# Properties predicted by machine learning

ML-r2SCAN+rVV10 gives ScSb<sub>2</sub> (space group #11) a mass per unit volume of 6.33 g/cc.